These calculated values have been blurred a little, so none is exact

approximate r2SCAN predicts that H atom at an interstitial site in charge state -1 in BAs (zinc-blende) has a long-range migration barrier (in all three dimensions) of 1.24 eV.
approximate HSE06 gives a complex of nitrogen in place of one oxygen atom and an yttrium atom occupying a lanthanum site in A-type La2O3 a charge-conserving binding energy for N_O(0) + Y_La(0) → N_O–Y_La(0) of -0.38 eV.
approximate HSE06 predicts that a single C atom replacing Ge as a nearest neighbour of a vacant Ge site in germanium has a binding energy for all-neutral constituents of 0.27 eV.
approximate HSE06 gives a V_W vacancy beside P at a Se site in bulk 2H-WSe2 (remark: P_Se–v_W(+1) can rearrange into a lower defect; P_Se–v_W(0) can rearrange into a lower defect; P_Se–v_W can rearrange into a lower defect) a location of ε(+1/0) above the valence band edge of -0.29 eV.
approximate HSE06 gives the F_O-F_O pair in wurtzite BeO in P63mc a binding energy (positive if they attract) (F_O(+1) + F_O(+1) → F_O–F_O(+2)) of -0.74 eV.
approximate HSE06 gives B on the Ga site paired with a Ga vacancy with charge -3 in zinc-blende GaAs an activation energy for migration (in all three dimensions) of 3.19 eV.
approximate HSE06 gives the Ge_Al-Zn_Al complex in alpha-Al2O3 (remark: some electrons of Ge_Al–Zn_Al(-4) may be the host's own; Ge_Al–Zn_Al(-4) may not be converged) a thermodynamic -2/-4 level above the valence band of 8.26 eV.
approximate HSE06 predicts that O substituting for C next to a S atom occupying a C site in diamond (remark: O_C–S_C(-2) has rearranged away from the named sites) has an association energy for O_C(-2) + S_C(0) → O_C–S_C(-2) of 6.36 eV.
approximate HSE06 gives Ge on Si's site next to Ge on Si's site in alpha-quartz SiO2 (remark: Ge_Si–Ge_Si(-2) has rearranged away from the named sites; some electrons of Ge_Si–Ge_Si(-2) may be the host's own; the host may rearrange around Ge_Si–Ge_Si(-2)) a E(0/-2) − E_VBM of 6.83 eV.
approximate r2SCAN predicts that Cr(i) carrying total charge +3 in In2O3 in Ia-3 (bixbyite, unpaired electrons: 3) (remark: r2SCAN's barrier changed by -0.30 eV from the smaller supercell to the larger, so it may not be converged in the cell's size) has a long-range migration barrier (in all three dimensions) of 1.65 eV.
approximate HSE06 predicts that Na substituting for Zn next to a single Na atom replacing Zn in wurtzite ZnO in P63mc (remark: a level of Na_Zn may be missing) has a binding energy evaluated at the valence band's top of 0.35 eV.
approximate HSE06 predicts that the Mg_Si-H_i pair in beta-Si3N4 has a binding energy evaluated at the valence band's top of 0.81 eV.
approximate HSE06 predicts that Mg on the Si site paired with substitutional O on the C sublattice in 4H-SiC has a transition level below conduction band (0/-1) of 0.14 eV.
approximate r2SCAN gives interstitially diffusing Mn carrying total charge +2 in bulk 2H-WS2 (unpaired electrons: 5) a migration barrier (within the (0 0 1) plane) of 0.37 eV.
approximate HSE06 predicts that Si on the Al site paired with Ti replacing an Al atom in 2H-AlN has an association energy for Si_Al(+1) + Ti_Al(-1) + e⁻ → Si_Al–Ti_Al(-1) of 0.46 eV.
approximate HSE06 predicts that the Ta_Hf-O_i complex in HfZrO4 in Pc (an ordered alloy) (remark: the host may rearrange around Ta_Hf–O_i(0)) has a charge-neutral pair binding energy of 1.61 eV.
approximate r2SCAN gives Al(i)^+3 in zinc-blende ZnTe (remark: In r2SCAN a form with the displaced host atom further from the guest, or the host further rearranged, lies up to 0.5 eV below the lowest compact form) a migration barrier (in all three dimensions) of 1.24 eV.
approximate HSE06 gives the Be_Ga-Ge_Ga complex in wurtzite GaN a pair binding energy for a Fermi level at the conduction band's bottom of 0.75 eV.
approximate HSE06 gives the N_O-Si_Ga pair in InGaZnO4 in P2/m (an ordered alloy) an energy lowering upon pairing, N_O(+1) + Si_Ga(+1) → N_O–Si_Ga(+2) of 0.63 eV.
approximate r2SCAN gives In substituting Si and migrating via a Si vacancy in charge state 0 in Si (diamond-cubic, unpaired electrons: 1) a rate-limiting migration barrier (in all three dimensions) of 2.49 eV.
approximate HSE06 predicts that N in interstitial configuration in charge state 0 in zinc-blende CdTe (unpaired electrons: 1) (remark: The search reached its limit of time before it had tried every likely hop, so a lower path is likelier than usual) has a migration barrier (in all three dimensions) of 0.54 eV.
approximate HSE06 predicts that N substituting for O and one Sr atom in place of a host Zr atom on neighbouring sites in monoclinic ZrO2 (remark: N_O–Sr_Zr(0) has rearranged away from the named sites; the host may rearrange around N_O–Sr_Zr(0)) has a depth of the 0/-1 level below the CBM of 2.74 eV.
approximate HSE06 gives the Mg_Hf-H_i pair in HfO2 in Pca21 (remark: the host may rearrange around Mg_Hf(0)) a charge-neutral pair binding energy of 4.54 eV.
approximate HSE06 gives the V_Sr defect in the first coordination shell of Na occupying one Sr site in tetragonal SrTiO3 (remark: sensitive to the host's soft mode; the perfect host can distort, which the reference lacks) a binding energy (positive if they attract) (Na_Sr(-1) + v_Sr(-2) → Na_Sr–v_Sr(-3)) of 0.07 eV.
approximate r2SCAN predicts that migration of interstitial lithium in Sc2O3 in Ia-3 (bixbyite, charge +1) has a migration barrier (in all three dimensions) of 0.43 eV.
approximate HSE06 predicts that one H atom in an interstitial position as a nearest neighbour of the F interstitial in cubic CaF2 has a binding energy with the Fermi level at mid-gap of 1.22 eV.
approximate HSE06 gives B on N's site next to Be on B's site in bulk hexagonal BN (remark: B_N–Be_B(+3) may not be converged; B_N(+1) may not be converged) an energy gain upon B_N(+1) + Be_B(0) + 2 h⁺ → B_N–Be_B(+3) of 6.11 eV.
approximate HSE06 predicts that a single Si atom replacing Hf directly beside Y substituting for Hf in hafnon, HfSiO4 (remark: the host may rearrange around Si_Hf–Y_Hf(+1); the host may rearrange around Si_Hf(+2)) has an energy gain upon Si_Hf(+2) + Y_Hf(-1) → Si_Hf–Y_Hf(+1) of 1.12 eV.
approximate HSE06 predicts that a P vacancy beside Cd in place of one Ga atom in zinc-blende GaP in F-43m has a ε(+2/0) above the valence band maximum of 0.28 eV.
approximate r2SCAN predicts that substitutional N on the O sublattice diffusing with a O vacancy with charge -1 in GeO2 (α-quartz) (remark: At the highest saddle the closed shell isn't the lowest electronic state) has a migration barrier (in all three dimensions) of 2.88 eV.
approximate HSE06 gives the P_S-V_S pair in molybdenite (MoS2) in P63/mmc (remark: P_S–v_S(-2) has its parts in two layers; P_S–v_S(-3) has its parts in two layers) a location of ε(-2/-3) above the valence band edge of 0.96 eV.
approximate HSE06 gives an oxygen atom occupying a nitrogen site paired with a missing silicon atom in Si2N2O in Cmc21 (remark: O_N–v_Si can rearrange into a lower defect) a position of the +1/0 level above the VBM of 1.25 eV.